| compound | symmetry | system | theory | median heat-carrier lifetime [ps] |
|---|---|---|---|---|
| Cu2ZnMn(AsO4)2 | P2_1/m, no. 11 | at T = 300 K | ML-r2SCAN+U | 4.3 |
| Sr2Mn(SeO3)3 | P-1, no. 2 | at T = 300 K | ML-r2SCAN+U | 5.7 |
| TiNbO4 | Cm, no. 8 | at T = 300 K | ML-r2SCAN+U | 7.1 |
| Sr2TiO4 | I4/mmm, no. 139 | at T = 300 K | ML-DFT-r2SCAN | 3.54 |